Estimates, from a fitted model

For each compound: ML-estimated elastic stiffness c_11 [GPa]; ML-estimated bulk modulus [gigapascals]; ML-estimated total thermal conductivity [W/(cm K)]; ML-estimated hardness H [gigapascals]; ML-estimated ΔH_f [eV/atom]
Al₃Ga₄Sb₇: 92 58 0.145 4.1 -0.25
hexagonal SO [P6₃/mmc]: 21.2 8 0.0472 1.8 -0.82
AlInAs2: 101 68 0.080 4.7 -0.44
LuCo2B2C: 319 210 0.240 11 -0.49
Zr₀.₉₆Ti₀.₀₄C₀.₉₁: 457 220 0.286 26 -1.06
SmSbS₄: 71 47 0.0131 2.2 -1.09
Mg₁.₆SiCo₀.₄: 157 79 0.176 5.5 -0.25
Fe0.51Ni0.49: 256 170 1.45 1.6 -0.06
Li₂Cs₃TbCl₆I₂: 32.6 18 0.00404 0.77 -2.21
V₃P₇: 310 150 0.090 9 -0.58
PrF₀.₃H₂.₇: 130 68 0.0303 4.4 -0.97
PF₃: 8.8 5.1 0.0172 1.0 -2.43
cubic Li₂PtBr₆ [Fm3̄m]: 29.3 19 0.0096 1.0 -1.01
Li0.4Na0.6Br: 39.4 22 0.0123 0.21 -1.85
In7S10: 91 61 0.0245 2.3 -0.74
CeNi₄Sb₁₂: 157 90 0.072 4.8 -0.32